Formula, Space group, Case, Functional, Remark, Result
1L-GeS contacted by chromium (110), -, -, ML-r2SCAN+rVV10, -, unrelaxed work of separation 4.6 J/m²
rhombohedral ordered CoS0.8Se0.2, R-3c, "Vac_{Co}[0] center, Co-rich", ML-r2SCAN+rVV10, -, defect formation energy 0.6 eV
Al27.8Nb5.2Hf4.1O62.9 glass, -, -, ML-r2SCAN+rVV10, a learned potential made the glass, formation energy -3.2 eV/atom
orthorhombic Ga3Au4, Cmmm, (131) surface, ML-r2SCAN, -, surface energy 0.6 J/m²
cubic VWMoCr, F-43m, -, ML-r2SCAN, without LO-TO splitting, top optical phonon 300 cm⁻¹
RbBaTiTaO6, Cmc21, -, ML-r2SCAN+U, -, shear modulus 56 GPa
"Zr3In on silicon (001), with segregated Sb", -, -, ML-r2SCAN, -, interface energy -0.2 J/m²
orthorhombic Ba16MgPt7O24, Amm2, (010) surface, ML-r2SCAN, -, surface energy 0.7 J/m²
Tb2MgS4, Pbam, (100) surface, ML-r2SCAN, -, surface energy 0.7 J/m²
rhombohedral Bi12GeO20, R-3, "Bi vacancy migration, ion charge: 2, path: the easiest", ML-HSE06 on a learned potential's paths, -, migration barrier 1.4 eV
tetragonal PtIn4, P4/nbm, (201) surface, ML-r2SCAN+rVV10, -, work function 4.2 eV
"junction between AlAsSb (Sb content 18.75%) and indium phosphide, pseudomorphic on GaAs(001)", -, -, ML-HSE06+SOC, this method failed a lab check, electron barrier from the first layer into the second -0.2 eV